Estimated by a model fitted to DFT

surrogate HSE06 hybrid DFT run on GaN (gallium(III) nitride), K atom occupying a Ga lattice site neighboring a Mo atom occupying a Ga lattice site finished: E_b (K_{Ga}^{-1} + Mo_{Ga}^{+2} → (K_{Ga}–Mo_{Ga})^{+1}, isolated defects minus complex) = 2.18 eV
surrogate HSE06 hybrid DFT run on A-lanthanum(III) oxide, C atom occupying an O lattice site neighboring a Zn atom occupying a La lattice site finished: E_b (E_F at the CBM, isolated defects minus complex) = -0.33 eV
ML-predicted HSE06 hybrid DFT run on 4H-carborundum, Sn atom occupying a Si lattice site neighboring a Si vacancy finished: E_b (Sn_{Si}^{0} + V_{Si}^{-2} → (Sn_{Si}–V_{Si})^{-2}, isolated defects minus complex) = 0.25 eV
ML-predicted HSE06 hybrid DFT run on monoclinic gallia, Br atom occupying an O lattice site neighboring an O vacancy finished: E_b (neutral pair from neutral constituents, isolated defects minus complex) = 0.3 eV
ML-estimated HSE06 hybrid DFT run on AlN (aluminium nitride), Nb atom occupying an Al lattice site neighboring a Ti atom occupying an Al lattice site finished: E_b (neutral pair from neutral constituents, isolated defects minus complex) = 0.63 eV
ML-predicted HSE06 hybrid DFT run on Si (elemental silicon), Te substitutional neighboring vanadium in an interstitial position finished: E_b (neutral pair from neutral constituents, isolated defects minus complex) = 0.98 eV
ML-HSE06 hybrid DFT run on monoclinic hafnium dioxide, Fe atom occupying a Hf lattice site neighboring a Li atom occupying a Hf lattice site finished: E_b (Fe_{Hf}^{-2} + Li_{Hf}^{-3} → (Fe_{Hf}–Li_{Hf})^{-5}, isolated defects minus complex) = -1.14 eV
estimated HSE06 hybrid DFT run on beta-trisilicon tetranitride (space group P6_3/m), Ga atom occupying a Si lattice site neighboring H in an interstitial position finished: E_b (neutral pair from neutral constituents, isolated defects minus complex) = 4.39 eV
ML-estimated HSE06 hybrid DFT run on C (space group Fd-3m), Be on C's site next to Re on C's site finished: E_b (Be_{C}^{-2} + Re_{C}^{+1} → (Be_{C}–Re_{C})^{-1}, isolated defects minus complex) = 3.39 eV
ML-HSE06 hybrid DFT run on GaAs (gallium(III) arsenide), Al atom occupying a Ga lattice site neighboring a B atom occupying a Ga lattice site finished: E_b (E_F at the VBM, isolated defects minus complex) = -0.02 eV
ML-HSE06 hybrid DFT run on wurtzite BeO (space group P63mc), B on Be's site next to Ca on Be's site finished: E_b (E_F at the VBM, isolated defects minus complex) = -0.06 eV
ML-HSE06 hybrid DFT run on α-aluminium oxide, C atom occupying an Al lattice site neighboring a Sn atom occupying an Al lattice site finished: E_b (C_{Al}^{-3} + Sn_{Al}^{-1} → (C_{Al}–Sn_{Al})^{-4}, isolated defects minus complex) = 1.8 eV
ML-HSE06 hybrid DFT run on Si2N2O (space group Cmc21), Be on Si's site next to Sn on Si's site finished: E_b (E_F at midgap, isolated defects minus complex) = 0.22 eV
estimated HSE06 hybrid DFT run on InP (indium(III) phosphide), C atom occupying an In lattice site neighboring a Se atom occupying a P lattice site finished: E_b (C_{In}^{-1} + Se_{P}^{+1} → (C_{In}–Se_{P})^{0}, isolated defects minus complex) = 1.1 eV
ML-predicted HSE06 hybrid DFT run on molybdenite (molybdenum(IV) sulfide) (space group P6_3/mmc), Nb atom occupying a Mo lattice site neighboring a Nb atom occupying a Mo lattice site finished: E_b (E_F at the CBM, isolated defects minus complex) = -0.53 eV
estimated HSE06 hybrid DFT run on m-zirconium oxide, Ca atom occupying a Zr lattice site neighboring a Zr vacancy finished: E_b (Fermi level at the host's own trapped hole's level, isolated defects minus complex) = 1.23 eV
estimated HSE06 hybrid DFT run on rhombohedral lanthanum aluminum oxide, Ca atom occupying an Al lattice site neighboring an Y atom occupying an Al lattice site finished: E_b (neutral pair from neutral constituents, isolated defects minus complex) = 0.04 eV
surrogate HSE06 hybrid DFT run on ZnO (zinc(II) oxide), Fe atom occupying a Zn lattice site neighboring a Mn atom occupying a Zn lattice site finished: E_b (Fe_{Zn}^{+1} + Mn_{Zn}^{0} → (Fe_{Zn}–Mn_{Zn})^{+1}, isolated defects minus complex) = 0.3 eV
ML-predicted HSE06 hybrid DFT run on anatase titania (space group I4_1/amd), Nb atom occupying a Ti lattice site neighboring a S atom occupying an O lattice site finished: E_b (neutral pair from neutral constituents, isolated defects minus complex) = -0.12 eV
estimated HSE06 hybrid DFT run on InGaZnO4 (space group P2/m), Al on In's site next to B on Ga's site, an ordered alloy finished: E_b (Al_{In}^{+1} + B_{Ga}^{+1} → (Al_{In}–B_{Ga})^{+2}, isolated defects minus complex) = 0.03 eV
surrogate HSE06 hybrid DFT run on bixbyite indium sesquioxide, As atom occupying an In lattice site neighboring a Te atom occupying an O lattice site finished: E_b (As_{In}^{0} + Te_{O}^{0} → (As_{In}–Te_{O})^{0}, isolated defects minus complex) = 1.16 eV